Surrogate-model predictions

| compound | functional | ideal work of separation (W_sep) [J/m²] |
|---|---|---|
| orthorhombic SrZnO₂(001)/rhombohedral CrI₃(0001) interface | ML-predicted r²SCAN+rVV10 | 0.5 |